- ScRh<sub>3</sub> in contact with gallium nitride (10-10): ML-r2SCAN with HSE06 band edges (remark: this method failed a lab check) electron barrier 1.07 eV
- AgO<sub>4</sub>Re in I4<sub>1</sub>/a, #88: ML-DFT (r2SCAN) static permittivity 8.6
- Mg2ZnS3 in Cc, N on S's site, in the growth that favours it most: ML-r2SCAN with HSE06 band edges (remark: further charges may be stable) formation energy with Fermi level in mid gap 1.78 eV
- Ga<sub>4</sub>SrTe<sub>7</sub> in C2/c, #15, (110) facet, from the bulk band edges: ML-DFT (r2SCAN) ionization potential 5.19 eV
- B<sub>2</sub>CuMg<sub>2</sub>O<sub>6</sub> in P2<sub>1</sub>/c, #14: ML-DFT (r2SCAN) mean electron mass 16.9 electron masses
- BiO<sub>6</sub>PtSb in P-31c, #163, neutral O vacancy defect (VO), O-rich: ML-DFT (r2SCAN) defect formation energy 2.81 eV
- Pt<sub>3</sub>Rh/a-HfSiO<sub>4</sub>: ML-DFT (r2SCAN) (remark: a learned potential made the glass) unrelaxed work of separation 0.79 J/m²
- Se<sub>3</sub>Te<sub>2</sub>Y<sub>4</sub> in C2/m, #12: ML-r2SCAN+rVV10 shear modulus 31.8 GPa
- a-Sn–In–Ga–Al–O (15.5 at.% Sn, 12.2 at.% In, 6.3 at.% Ga, 3 at.% Al and 63.1 at.% O): ML-DFT (r2SCAN) (remark: a learned potential made the glass) static dielectric constant 14.3
- Cd4Te3Se in P-43m, As on Se's site: ML-hybrid DFT (HSE06) (remark: further charges may be stable) transition level above valence band (0/-1) 0.33 eV
- calcium stannate/K<sub>x</sub>Na<sub>1−x</sub>SbO<sub>3</sub> (x = 0.5) heterostructure, pseudomorphic on SrZr<sub>0.75</sub>Sn<sub>0.25</sub>O<sub>3</sub>(001): an ML model of a dielectric-dependent hybrid + spin-orbit coupling (remark: this method failed a lab check) hole barrier from the first layer into the second -0.35 eV
- tungsten(111)/monolayer molybdenum disulfide: ML-r2SCAN+rVV10 unrelaxed work of separation 2.20 J/m²
- Pd<sub>2</sub>PtY<sub>3</sub> in P-3m1, #164, (01-12) facet: ML-DFT (r2SCAN) surface energy 1.09 J/m²
- Au<sub>2</sub>BaCu<sub>3</sub> in P6/mmm, #191: ML-DFT (r2SCAN) estimated band gap 0.00 eV
- F<sub>3</sub>O<sub>2</sub>Tc<sub>2</sub> in C2/c, #15: ML-hybrid DFT (HSE06) estimated band gap 1.03 eV
- CaSc<sub>3</sub> in P-6m2, #187: ML-DFT (r2SCAN) plasma frequency 1.93 eV